* CsAsSeS2 in Immm: ML-r2SCAN+rVV10 E_form -0.63 eV/atom
* Sc2Pd5Au in Pbam: ML-r²SCAN E_form -0.89 eV/atom